Learned estimates of DFT results for materials that may not exist:

We ran ML-r2SCAN+U on ZrMn3GeF14 [No. 2] and found that its hole mass is 19.9 m_e.